Surrogate-model predictions for real and hypothetical materials (not calculations):

Calculations on BiCuMo₂O₈ in P1, no. 1 with ML-r2SCAN yield a CBM effective mass of 1.68 m_e. Calculations on the interface between LaPt₅ and diamond(110) with ML-r2SCAN yield an interface energy per unit area of 4.37 J/m^2. With ML-r2SCAN, we obtain for Co₃Pt in P2/m, no. 10 a compression modulus of 222 GPa. With ML-r2SCAN+rVV10, we obtain for bilayer Cr₂PI₂ (remark: this method failed a lab check) an ideal work of separation of 0.275 J/m^2. With ML-r2SCAN+rVV10, we obtain for Cd₂S₄SrTl₂ in C2/m, no. 12 a CBM effective mass of 0.40 m_e. Calculations on AsCa₁₅GdHf₁₅O₄₈ in P1, no. 1 with ML-r2SCAN yield a shear elastic modulus of 80 GPa. With an ML model of a dielectric-dependent hybrid+SOC, we obtain for the junction between β-(Al₀.₆₂₅Ga₀.₃₇₅)₂O₃ and β-(Al₀.₃₇₅Ga₀.₆₂₅)₂O₃ on β-Al₀.₅Ga₁.₅O₃(001) (remark: this method failed a lab check) a band offset VBM(β-Al₁.₂₅Ga₀.₇₅O₃) − VBM(β-Al₀.₇₅Ga₁.₂₅O₃) of -0.13 eV. With ML-r2SCAN, we obtain for the In_Ba–Ba_In double antisite in BaIn₁₁Mg in C2/m, no. 12 (charge: 0) a total energy change on exchanging the positions of two nearby atoms of 1.07 eV. Calculations on C₉Co₃Sc₂Y₆ in Imm2, no. 44 with ML-r2SCAN yield a predicted E_gap of 0.00 eV. With ML-r2SCANh, we obtain for GdMo₂NaO₈ in I4̄, no. 82 a total (electronic + ionic) dielectric constant of 11.9. Calculations on BaNd2Cr4O16 in C2/c with ML-HSE06 (remark: 4f levels left out) yield a predicted E_gap of 3.87 eV. Calculations on amorphous Ge3Ag83Te14 with ML-r2SCAN with HSE06's shift (remark: a learned potential made the glass; this method failed a lab check) yield a predicted E_Tauc of 1.72 eV. With ML-r2SCAN+rVV10 with HSE06 band edges, we obtain for a Pb(111)/MgO(110) stack an electron injection barrier of 3.06 eV. With ML-r2SCAN, we obtain for crystalline SnN on top of a-HfO₂, with 7 interfacial O atoms per nm² (remark: a learned potential made the glass) a work of adhesion W_ad for rigid separation of 2.96 J/m^2. Calculations on At₃CsNa₂ in P3̄m1, no. 164 with ML-r2SCAN+rVV10 yield a CBM effective mass of 0.250 m_e. Calculations on the junction between β-(In₀.₁₂₅Ga₀.₈₇₅)₂O₃ and β-(Al₀.₃₇₅Ga₀.₆₂₅)₂O₃ on β-AlGaO₃(2̄01) with an ML model of a dielectric-dependent hybrid+SOC (remark: this method failed a lab check) yield a band offset VBM(β-In₀.₂₅Ga₁.₇₅O₃) − VBM(β-Al₀.₇₅Ga₁.₂₅O₃) of 0.33 eV. Calculations on amorphous aluminum magnesium oxide (Mg/(Al+Mg) = 0.2) with ML-r2SCAN with HSE06's shift (remark: a learned potential made the glass; this method failed a lab check) yield a predicted E_Tauc of 5.24 eV. Calculations on the (102) surface plane of HfZn₂Zr₃ in P4/mmm, no. 123 with ML-PBEsol yield a surface energy of 1.91 J/m^2. Calculations on the (0001) surface plane of CoGaNbS₅ in P3̄m1, no. 164 with ML-r2SCAN+rVV10 yield a surface energy of 0.15 J/m^2. Calculations on a dilute Ru solute in Pt in Fm-3m with ML-r2SCAN yield a heat of solution ΔH_sol from the pure element of -0.08 eV. Calculations on the interface between Cr₃Ge and β-Ga₂O₃(2̄01) with ML-r2SCAN yield an interface energy per unit area of 1.75 J/m^2. Calculations on the (011) surface plane of RuTa₃ in Immm, no. 71 with ML-r2SCAN yield a surface energy of 3.07 J/m^2. Calculations on AgO₈RhS₂ in C2/m, no. 12 with ML-r2SCAN+rVV10 yield a shear elastic modulus of 28.9 GPa. Calculations on CuAu(101) on WO3(−101) (monoclinic tungsten trioxide structure) with ML-r2SCAN+rVV10 (remark: this method failed a lab check) yield a work of separation W_sep of 0.53 J/m^2. Calculations on monolayer WSe2 on Pt3Sn(111) with ML-r2SCAN+rVV10 with HSE06 band edges (remark: this method failed a lab check) yield an electron injection barrier of 0.97 eV. With ML-r2SCAN+U, we obtain for Co₂FeO₃ in Immm, no. 71 an E_form of -1.27 eV atom⁻¹. Calculations on C14H16N2O in P-1 (at 300 K) with ML-r2SCAN yield a k_L (no isotope scattering) of 1.65 W/(m·K). With ML-r2SCAN, we obtain for Co–Mg–Zr–Al metallic glass (36 at.% Co, 27 at.% Mg, 26 at.% Zr and 11 at.% Al) (remark: a learned potential made the glass; the modulus is about 15% above a fully relaxed glass's) a Young's modulus of 85 GPa. With ML-HSE06, we obtain for C on As's site in BAsO4 in P3121 (remark: further charges may be stable) a (0/-1) CTL above the VBM of 1.80 eV. Calculations on a-Ge–As–Te–Se (15 at.% Ge, 58 at.% As, 23 at.% Te and 4 at.% Se) with ML-r2SCAN+D3 (remark: a learned potential made the glass) yield a formation energy E_f of 0.09 eV atom⁻¹. With an ML model of a learned potential, we obtain for a-SiMgAlOx (Si:Mg:Al = 72:20:8) a dens. of 2.35 g/cm^3. Calculations on a-MgNbOx (Mg:Nb = 75:25) with ML-r2SCAN (remark: a learned potential made the glass) yield a static dielectric constant ε_0 of 14.8.